README: all listed values are machine-learned estimates of what the stated method would give and should not be cited as calculations or measurements. Some random noise has been added.

Q: What is the ML-predicted hybrid DFT (HSE06) Eb (neutral defects, > 0 is attractive) for Mg incorporated on the Zn sublattice adjacent to S incorporated on the O sublattice in B4 zinc oxide? A: 0.7 eV.
The ML-predicted hybrid DFT (HSE06) pairing energy (isolated neutral defects minus neutral pair, positive if bound) for the S monovacancy and the Sr_Mo substitutional defect on neighbouring sites in ML MoS₂ is about 3.02 eV.
Using ML-predicted hybrid DFT (HSE06), we find that the E_bind (neutral pair from neutral constituents, energy cost of separating the pair) for interstitial Fe complexed with a vanadium dopant on a Si site in hafnon (HfSiO4) is 1.11 eV.
The ML-predicted hybrid DFT (HSE06) E$_{b}$ for neutral defects (positive means attraction) for a F$_{i}$-Zn$_{i}$ pair in wurtzite GaN is 3.4 eV.
For a N_Te-Clᵢ pair in cubic zinc telluride, we find the ML-predicted hybrid DFT (HSE06) binding energy (positive if they attract) (between neutral defects) to be 1.55 eV.
For the binding energy (neutral defects, energy released on pairing) for the V_As–Au_Ga complex in zinc-blende gallium(III) arsenide, the ML-predicted hybrid DFT (HSE06) value is about 2.5 eV.
For the Ti adatom with the Nb adatom as its nearest neighbour in ML WS₂, the defect-pair binding energy (all species neutral, positive for attraction) expected from ML-predicted hybrid DFT (HSE06) is 1.64 eV.
The pair binding energy (neutral defects, positive means attraction) that ML-predicted hybrid DFT (HSE06) assigns to the Ag–Co complex (Ag_i–Co_Si) in 4H-silicon carbide is about 4.8 eV.
What does ML-predicted hybrid DFT (HSE06) give for the binding energy (positive if they attract) (between neutral defects) of Ru substituting for Ga complexed with Se substituting for P (Ru_Ga–Se_P) in GaP? about -0.03 eV.
As for a pair made of Mg replacing N and Sr replacing N in N2OSi2 (Cmc21, #36), the pairing energy (energy released on pairing) for neutral pair from neutral constituents with ML-predicted hybrid DFT (HSE06) comes out at 1.1 eV.
What does ML-predicted hybrid DFT (HSE06) give for the binding energy for neutral pair from neutral constituents (> 0 is attractive) of interstitial Na next to interstitial Na in CuAu-I ordered InGaAs2 (P-4m2, an ordered alloy)? 0.68 eV.
Estimated pairing energy for neutral defects (energy cost of separating the pair) for the Nb interstitial adjacent to the S interstitial in cubic boron monoarsenide (F-43m) (ML-predicted hybrid DFT (HSE06)): about 1.6 eV.
